Estimated by a model fitted to DFT

With ML-predicted HSE06, we obtain for Ti substituting for W with substitutional C on the Se site as its nearest neighbour in 2H-WSe2 (P63/mmc) a fixed-charge binding energy for C_Se(0) + Ti_W(-1) → C_Se–Ti_W(-1) of 0.19 eV. With ML-predicted HSE06, we obtain for S on the O sublattice and the Sc-on-Mg substitution side by side in rock-salt MgO a binding energy (positive if they attract) (S_O(0) + Sc_Mg(0) + e⁻ → S_O–Sc_Mg(-1)) of 0.43 eV. With ML-estimated HSE06, we obtain for a Mg_W substitution beside K replacing a W atom in 2H-WS2 (P63/mmc) a binding energy of the complex formed via K_W(-1) + Mg_W(-2) → K_W–Mg_W(-3) of 0.95 eV. Calculations on a complex of selenium at an oxygen site and zirconium in place of one tin atom in rutile SnO2 (P42/mnm) with ML-estimated HSE06 (remark: shallow levels aren't counted) yield a transition level above valence band (+4/+2) of 0.64 eV. Calculations on the Al_Si substitutional defect immediately neighbouring an extra H atom between lattice sites in α-quartz SiO2 with ML-estimated HSE06 yield a binding energy (positive if they attract) (Al_Si(0) + H_i(+1) → Al_Si–H_i(+1)) of 0.51 eV. With ML-predicted HSE06, we obtain for a Cr_i interstitial beside substitutional Mg on the C sublattice in C (Fd-3m) an energy gain upon Mg_C(0) + Cr_i(+2) → Mg_C–Cr_i(+2) of 4.1 eV. Calculations on the Ca_In-Cd_In complex in bixbyite In2O3 with ML-HSE06 (remark: shallow levels aren't counted) yield a transition level above valence band (0/-1) of 1.13 eV. Calculations on Ca on Ti's site next to Sn on Ti's site in rutile (TiO2) with estimated HSE06 (remark: shallow levels aren't counted) yield a distance of the 0/-2 level below the conduction band of 2.81 eV. Calculations on a Sr_Ga substitution beside a La atom occupying an In site in crystalline InGaZnO4, with Ga and Zn ordered in rows with estimated HSE06 (remark: shallow levels aren't counted) yield a CBM-referenced depth of ε(0/-1) of 2.24 eV. Calculations on N on the O sublattice next to a single Sr vacancy in tetragonal SrTiO3 with ML-predicted HSE06 yield a binding energy (positive if they attract) (N_O(-1) + v_Sr(-2) → N_O–v_Sr(-3)) of -0.33 eV. Calculations on vacancy-mediated K diffusion in CoSi2 (Fm-3m) (fluorite-type, on Co's site, paired with a vacancy of Co) with surrogate r2SCAN yield a migration barrier of 2.91 eV. With ML-HSE06, we obtain for the Na_Zn-Na_Zn complex in B4 ZnO a pair binding energy (Na_Zn(-1) + Na_Zn(-1) → Na_Zn–Na_Zn(-2)) of -0.56 eV.